Q: What does ML-r2SCAN with HSE06 band edges give for WRh3 on InP(001) (remark: this method failed a lab check)?
A: The n-type Schottky barrier is 0.44 eV.

Task: estimate the ML-r2SCAN with HSE06 band edges result for CrB/BeTe(110) (remark: this method failed a lab check).
Answer: n-type Schottky barrier 1.54 eV

Task: estimate the ML-r2SCAN with HSE06 band edges result for Ag3In/GaP(001) (remark: this method failed a lab check).
Answer: n-type Schottky barrier 1.42 eV

Task: estimate the ML-r2SCAN with HSE06 band edges result for HfNi2Si2 on CdS(0001) (remark: this method failed a lab check).
Answer: n-type Schottky barrier -0.15 eV